Estimates, from a fitted model

Columns: ML-estimated volume per atom [Å³/atom]; ML-estimated Young's modulus [GPa]; ML-estimated modulus of rigidity [gigapascals]; ML-estimated bulk modulus K [GPa]; ML-estimated highest Γ-point phonon frequency [cm-1]
NiNa₂N₂, 14.22, 69, 27, 47.0, 953
TiSrF₆, 13.67, 69, 26, 46.1, 650
Ca1.72Sr0.28RuO4, 12.80, 131, 48, 128, 694
C₁₀H₁₄CdRh₈O₂, 9.98, 53, 20, 51, 2881
Tl₁.₉₈Rb₀.₀₂TeCl₆, 28.8, 22.4, 9, 20.1, 293
In₂Ba₄Se₂O₅, 21.2, 86, 34, 67, 527
NH₂₂SnB₁₁Zr₅, 8.95, 85, 34, 64, 2295
Na₂SeBr₆, 29.9, 19.0, 7.3, 16.2, 238
CrRhP, 13.19, 227, 90, 178, 414
Gd₁.₉₈Eu₀.₀₂O₃, 15.75, 154, 59, 132, 590
PbC₆Pd₃S₄H₁₂I₂, 15.41, 17.6, 6.9, 14.5, 3142
SrF₂H₁₂O₆, 8.99, 33.9, 13, 29.1, 3559
rhombohedral Be₂Tl₀.₉₈Cs₀.₀₂BO₃Cl₂ (R32, #155), 17.07, 52, 20, 37.1, 1398
KH₆C₆SISb₄, 18.61, 17.5, 7.1, 12.4, 2808
CrO₂Cl₂, 21.4, 16.0, 6.3, 10.7, 1037
GdCuGe, 19.59, 124, 50, 84, 222
Si2Yb0.05Ni0.95, 13.41, 162, 60, 152, 381
H₈ON₆, 8.31, 18.5, 7.2, 14.2, 3278
FeC₄NO₁₀, 14.59, 35.2, 14, 26.3, 2104
ZnPd₀.₁₅O₀.₈₅, 12.39, 113, 42, 134, 586
NaZn4P3, 18.86, 71, 28, 53, 331
triclinic O₁₀F₃Br₂Cl₂AgN₂ (P1, #1), 15.86, 14.4, 5.5, 12.1, 1638
CoSr₂O₃, 14.99, 135, 53, 99, 593
Sr₂Cs₂Se₃O₁₂, 17.92, 40.2, 16, 30.3, 940
Ba₀.₀₅Ca₀.₉₅In₂Se₄, 27.6, 45.1, 18, 35.1, 246
Fe₂CsO₅, 15.96, 58, 22, 45.3, 802
VRb₂Sb₂O₈, 15.76, 89, 35, 64, 895
Be₂NaK₃F₈, 13.96, 42.1, 17, 34.4, 801
Nd₄Nb₂Li₂K₂O₁₃, 14.03, 122, 49, 90, 760
Sc4Sr3Cu3O12, 12.39, 184, 71, 147, 664
CrTiCaP₃O₁₂, 12.25, 134, 53, 91, 1196
V₃SIH₁₀NF₆, 11.64, 29.8, 12, 22.9, 2366